{"formula": "rhombohedral KPrO2(10-14)/rhombohedral ZnCO3(10-14) junction", "xc": "ML-r²SCAN+rVV10 with HSE06 band edges", "remark": "4f levels left out", "valence-band offset (film minus the substrate) [eV]": 1.78}
{"formula": "orthorhombic YCuS2(100)/hexagonal MoS2(0001) junction, fit 2", "xc": "ML-r²SCAN+rVV10 with HSE06 band edges", "valence-band offset (film minus the substrate) [eV]": -0.42}
{"formula": "orthorhombic Gd3NbO7(010)/cubic ZnSe(110) junction", "xc": "ML-r²SCAN+rVV10 with HSE06 band edges", "remark": "4f levels left out", "valence-band offset (film minus the substrate) [eV]": -1.03}
{"formula": "cubic NaF(100)/chalcopyrite-type CuPN2(101) junction", "xc": "ML-r²SCAN+rVV10 with HSE06 band edges", "valence-band offset (film minus the substrate) [eV]": -3.05}
{"formula": "orthorhombic CaSO4(100)/rhombohedral ZnGeO3(0001) junction", "xc": "ML-r²SCAN+rVV10 with HSE06 band edges", "valence-band offset (film minus the substrate) [eV]": -1.21}
{"formula": "I-42d SiO2(001) on R-3m La2GeI2(0001)", "xc": "ML-r²SCAN+rVV10 with HSE06 band edges", "valence-band offset (film minus the substrate) [eV]": -4.64}
{"formula": "trigonal Si3N4(10-10)/cubic CsPbCl3(110) junction", "xc": "ML-r²SCAN+rVV10 with HSE06 band edges", "valence-band offset (film minus the substrate) [eV]": -1.69}
{"formula": "Pm-3m K3OI(110) on P21/c As2Se3(010), fit 2", "xc": "ML-r²SCAN+rVV10 with HSE06 band edges", "valence-band offset (film minus the substrate) [eV]": 0.99}
{"formula": "Pm-3m BaSnO3(110) on P42/mnm MgH2(101)", "xc": "ML-r²SCAN+rVV10 with HSE06 band edges", "valence-band offset (film minus the substrate) [eV]": -0.90}
{"formula": "cubic CsCl(110)/cubic CsHgF3(100) junction", "xc": "ML-r²SCAN+rVV10 with HSE06 band edges", "valence-band offset (film minus the substrate) [eV]": -0.38}
{"formula": "F-43m TaRuSb(110) on C2/c Y2SiO5(20-1)", "xc": "ML-r²SCAN+rVV10 with HSE06 band edges", "valence-band offset (film minus the substrate) [eV]": 3.93}
{"formula": "cubic GaSb(110)/rhombohedral InBO3(10-11) junction", "xc": "ML-r²SCAN+rVV10 with HSE06 band edges", "valence-band offset (film minus the substrate) [eV]": 3.70}
{"formula": "P42/mnm MnF2(100) on Fm-3m LiCl(100)", "xc": "ML-r²SCAN+rVV10 with HSE06 band edges", "valence-band offset (film minus the substrate) [eV]": 0.69}
{"formula": "monoclinic Nb2O5(100)/orthorhombic Sb2S3(100) junction", "xc": "ML-r²SCAN+rVV10 with HSE06 band edges", "valence-band offset (film minus the substrate) [eV]": -2.60}
{"formula": "tetragonal Bi2OS2(001)/triclinic Nb2Se9(010) junction", "xc": "ML-r²SCAN+rVV10 with HSE06 band edges", "valence-band offset (film minus the substrate) [eV]": -0.06}
{"formula": "R-3m KNdS2(0001) on P-3m1 La2O2S(0001)", "xc": "ML-r²SCAN+rVV10 with HSE06 band edges", "remark": "4f levels left out", "valence-band offset (film minus the substrate) [eV]": 2.18}
{"formula": "Cmc21 Si2N2O(100) on P63/mmc WSe2(0001)", "xc": "ML-r²SCAN+rVV10 with HSE06 band edges", "valence-band offset (film minus the substrate) [eV]": -4.38}
{"formula": "Fm-3m BaSe(100) on I41/amd HfSiO4(101)", "xc": "ML-r²SCAN+rVV10 with HSE06 band edges", "valence-band offset (film minus the substrate) [eV]": 2.63}
{"formula": "cubic GaN(100)/cubic SrTiO3(100) junction", "xc": "ML-r²SCAN+rVV10 with HSE06 band edges", "valence-band offset (film minus the substrate) [eV]": 0.59}
{"formula": "orthorhombic Si2CN4(100)/orthorhombic LaGaO3(001) junction", "xc": "ML-r²SCAN+rVV10 with HSE06 band edges", "valence-band offset (film minus the substrate) [eV]": 1.06}
{"formula": "hexagonal MoS2(0001)/cubic BeS(110) junction", "xc": "ML-r²SCAN+rVV10 with HSE06 band edges", "valence-band offset (film minus the substrate) [eV]": 1.46}
{"formula": "trigonal SrSb2O6(10-12)/cubic Ge(110) junction, fit 2", "xc": "ML-r²SCAN+rVV10 with HSE06 band edges", "valence-band offset (film minus the substrate) [eV]": -4.27}
{"formula": "orthorhombic CrSBr(001)/anti-Ruddlesden-Popper Ca4P2O(001) junction, fit 2", "xc": "ML-r²SCAN+rVV10 with HSE06 band edges", "valence-band offset (film minus the substrate) [eV]": -1.18}
{"formula": "monoclinic As2Te3(100)/hexagonal InGaO3(10-12) junction", "xc": "ML-r²SCAN+rVV10 with HSE06 band edges", "valence-band offset (film minus the substrate) [eV]": 3.20}